Estimated by a model fitted to DFT

P63/mmc WB2(0001) on P-421c Pd4S(001) by surrogate r²SCAN+rVV10 => work of separation 5 J/m²
Tl(0001) on PbBrF(001) by surrogate r²SCAN+rVV10 (remark: this method failed a lab check: work of separation) => work of separation 0.3 J/m²
Ti2AlC(0001) on Mo2C(101) by surrogate r²SCAN+rVV10 => work of separation 4.6 J/m²
Cmc21 Zn2PN3(100) on P63/mmc MoS2(0001) by surrogate r²SCAN+rVV10 => work of separation 0.4 J/m²
Fm-3m TiC(100) on Fm-3m CaO(100) by surrogate r²SCAN+rVV10 (remark: this method failed a lab check: work of separation) => work of separation 0.7 J/m²
PdCu3(110) on SbI3(01-12) by surrogate r²SCAN+rVV10 (remark: this method failed a lab check: work of separation) => work of separation 1.5 J/m²
TiB(001) on cubic GeTe(111) by surrogate r²SCAN+rVV10 (remark: this method failed a lab check: work of separation) => work of separation 2.3 J/m²
Zr(0001) on TiSi2(010) (C49 structure) by surrogate r²SCAN+rVV10 (remark: this method has passed no lab check, and failed one on pairs that react) => work of separation 3.8 J/m²